# Output of a DFT surrogate for possibly hypothetical materials (not first-principles results)

SrCa3Au (P2_1/m) by ML-r2SCAN meta-GGA => mean imaginary part of the interband dielectric function from 800 to 2500 nm 30.7
LiVF5 (Pnma) by ML-r2SCAN+U => valence band DOS mass 17.7 m_0
ScTaAl (P4/nmm) by ML-r2SCAN meta-GGA => interband contribution to ε_2 at 1.5 eV 27.8
Pd4Cu3Ge2 (C2/m) by ML-r2SCAN meta-GGA => VLT (10 nm film) 34.9 %